Estimates for ideal, clean interfaces

{"formula": "C49 HfGe2 (001)/tetragonal TaRu (111) interface", "xc": "estimated r2SCAN+rVV10", "separation work [J m-2]": 3.7}
{"formula": "anti-ThCr2Si2-type Gd2BiO2 (101)/CrB-type NiB (111) interface", "xc": "estimated r2SCAN+rVV10", "separation work [J m-2]": 1.6}
{"formula": "P42/mnm IrO2(101) on P4/nmm LaOF(101)", "xc": "estimated r2SCAN+rVV10", "remark": "this method failed a lab check: work of separation", "separation work [J m-2]": 1.5}
{"formula": "zircon GdVO4 (110)/tetragonal Sr4As2O (001) interface", "xc": "estimated r2SCAN+rVV10", "separation work [J m-2]": 0.8}
{"formula": "F-43m InP(110) on P63mc PbI2(0001) [4H polytype]", "xc": "estimated r2SCAN+rVV10", "separation work [J m-2]": 0.2}
{"formula": "pyrite-type PdAs2 (100)/tetragonal SrHBr (001) interface", "xc": "estimated r2SCAN+rVV10", "remark": "this method failed a lab check: work of separation", "separation work [J m-2]": 0.5}
{"formula": "B2 ThTe (111)/D03 Fe3Si (100) interface", "xc": "estimated r2SCAN+rVV10", "separation work [J m-2]": 2.8}
{"formula": "cubic ScPd3 (111)/cubic ZrRh3 (100) interface", "xc": "estimated r2SCAN+rVV10", "separation work [J m-2]": 3.8}
{"formula": "film of V (110) on ZrC (001)", "xc": "estimated r2SCAN+rVV10", "remark": "this method has passed no lab check, and failed one on pairs that react", "ideal work of separation (W_sep) [J m-2]": 3.9}
{"formula": "tetragonal Hf2Ge (101)/CrVO4-type InVO4 (010) interface", "xc": "estimated r2SCAN+rVV10", "remark": "this method failed a lab check: work of separation", "separation work [J m-2]": 2.2}
{"formula": "hexagonal WC (10-10)/AlB2-type YbSi2 (11-21) interface", "xc": "estimated r2SCAN+rVV10", "separation work [J m-2]": 3}
{"formula": "AlB2-type ThNi2 (10-11)/hexagonal Ti (0001) interface", "xc": "estimated r2SCAN+rVV10", "separation work [J m-2]": 3.7}
{"formula": "orthorhombic V3B4 (001)/cubic Cu3Au (100) interface", "xc": "estimated r2SCAN+rVV10", "separation work [J m-2]": 4.1}
{"formula": "tetragonal Sn (110)/hexagonal KSnAs (10-10) interface", "xc": "estimated r2SCAN+rVV10", "remark": "this method failed a lab check: work of separation", "separation work [J m-2]": 0.6}
{"formula": "Chevrel-phase Mo3Te4 (10-11)/cubic HfO2 (110) interface", "xc": "estimated r2SCAN+rVV10", "remark": "this method failed a lab check: work of separation", "separation work [J m-2]": 0.7}
{"formula": "R-3m LiPb(11-20) on I4/mmm Ba2SnO4(001)", "xc": "estimated r2SCAN+rVV10", "remark": "this method failed a lab check: work of separation", "separation work [J m-2]": 0.8}